crystal, symmetry, method, energy separation between the two lowest conduction bands [eV]
NaKPtSe₂, #44, ML-r²SCAN+rVV10, 2.33